Estimates from a network trained on simulations for materials that may not exist:

Within ML-r2SCAN, K3Bi(PO4)2 (P2_1/m) is found to have a Tr(κL)/3 of the isotopically pure material at 300 K (BTE, r2SCAN functional) of 0.91 W/m-K.
Within ML-r2SCAN+rVV10, Zn3Sn2H3F13 (I4/mmm) is found to have a formation energy per atom of -2.25 eV atom⁻¹.